Estimates, from a fitted model

For each compound: ML-estimated band gap [electron-volts]; ML-estimated Debye θ [K]
Rb<sub>2</sub>CuBr<sub>1.4</sub>Cl<sub>2.6</sub> is 1.91 150
MnZn3Ga3P3O4 is 2.09 350
Y₂CuB₄O₁₀ is 3.43 650
bismuth sodium scandium oxide (Bi<sub>0.99</sub>Na<sub>0.01</sub>ScO<sub>3</sub>) is 3.14 360
Ba3Ge2O7 is 4.94 310
Te<sub>0.5</sub>S<sub>0.5</sub> is 1.38 170
Ba9Hf6Mo2Se25 is 0.81 210
potassium titanium telluride (K<sub>3</sub>Ti<sub>3</sub>Te<sub>11</sub>) is 0.48 160
Ca<sub>2</sub>Sr<sub>2</sub>P<sub>2</sub>O [I4/mmm, No. 139] is 1.78 360
Tl<sub>2</sub>SnAs<sub>1.6</sub>P<sub>0.4</sub>Se<sub>6</sub> [P-3, No. 147] is 1.23 140
BaH<sub>4</sub>S<sub>4</sub>C<sub>4</sub>N<sub>6</sub> is 3.74 230
ZrLaNO<sub>2</sub> is 2.80 500
Hg<sub>0.04</sub>Cd<sub>0.96</sub>SiAs<sub>2</sub> is 1.49 270
FeZnCo<sub>4</sub>O<sub>8</sub> is 1.46 530
KRb₀.₈₅Cs₀.₁₅Cl₂ is 8.01 190
Ga1.02Sb0.98Se0.015 is 0.69 270
CsYS2 is 3.89 270
CuIn<sub>0.4</sub>Ga<sub>0.6</sub>S<sub>1.88</sub>Se<sub>0.12</sub> is 1.89 310
silver neodymium titanium oxide (AgNdTiO<sub>4</sub>) is 3.07 390
Rh<sub>2</sub>CuZn<sub>2</sub>Cl<sub>2</sub>O<sub>5</sub> is 1.76 310
Sr2CoV2O8 is 2.07 400
ZrBa<sub>2</sub>S<sub>2</sub>Te<sub>2</sub> [I4/mmm, No. 139] is 0.87 210
barium potassium oxide (Ba<sub>0.99</sub>K<sub>0.01</sub>O<sub>2</sub>) is 3.89 320
CdTe<sub>0.92</sub>S<sub>0.08</sub> is 1.46 160